Task: estimate the ML-r²SCAN+rVV10 result for amorphous Si66N19Al15 oxide (remark: a learned potential made the glass).
Answer: density 2.5 g/cm^3

Q: What does ML-r²SCAN+rVV10 give for Al2O3-ZrO2-Nb2O5-Bi2O3 glass (38.7 mol% ZrO2, 5.6 mol% Nb2O5 and 5.6 mol% Bi2O3, balance Al2O3) (remark: a learned potential made the glass)?
A: The density is 4.5 g/cm^3.

Q: What does ML-r²SCAN+rVV10 give for Ta2O5-Sc2O3-La2O3 glass (32 mol% Sc2O3 and 13 mol% La2O3, balance Ta2O5) (remark: a learned potential made the glass)?
A: The density is 6.8 g/cm^3.

Q: What does ML-r²SCAN+rVV10 give for Y2O3-GeO2-HfO2 glass (31.4 mol% HfO2 and 25.8 mol% Y2O3, balance GeO2) (remark: a learned potential made the glass)?
A: The density is 6.1 g/cm^3.

Task: estimate the ML-r²SCAN+rVV10 result for ZnO-TeO2-In2O3-Al2O3 glass (31.3 mol% TeO2, 6.1 mol% In2O3 and 5.6 mol% Al2O3, balance ZnO) (remark: a learned potential made the glass).
Answer: density 5.5 g/cm^3

Task: estimate the ML-r2SCAN meta-GGA result for non-crystalline Fe73P12Hf10B5 (remark: a learned potential made the glass).
Answer: density 8.4 g/cm^3

Task: estimate the ML-r²SCAN+rVV10 result for amorphous Ti15Sn7As78 (remark: a learned potential made the glass).
Answer: density 5.1 g/cm^3

Task: estimate the ML-r²SCAN+rVV10 result for amorphous Hf48Si33Sr13Zr6 oxide (remark: a learned potential made the glass).
Answer: density 6.1 g/cm^3

Q: What does ML-r²SCAN+rVV10 give for HfO2-Ta2O5-In2O3 glass (19.1 mol% Ta2O5 and 12.5 mol% In2O3, balance HfO2) (remark: a learned potential made the glass)?
A: The density is 8.6 g/cm^3.

Q: What does ML-r²SCAN+rVV10 give for TeO2-Ga2O3-SiO2 glass (21.2 mol% SiO2 and 17.6 mol% Ga2O3, balance TeO2) (remark: a learned potential made the glass)?
A: The density is 4.8 g/cm^3.

Q: What does ML-r²SCAN+rVV10 give for Se69P17Ge14 glass (remark: a learned potential made the glass)?
A: The density is 3.9 g/cm^3.

Task: estimate the ML-r²SCAN+rVV10 result for Se84Ge9S7 glass (remark: a learned potential made the glass).
Answer: density 4.0 g/cm^3